Estimates from a network trained on simulations for real and hypothetical materials.

formula  symmetry  theory  surface formation energy [J/m2]
Hf2CuGe(1 0 0)  I-4, tetragonal  ML-DFT (PBEsol)  2.00
Sr3Mg2Sb4(1 3 1)  C2/m, monoclinic  ML-r2SCAN+rVV10  0.60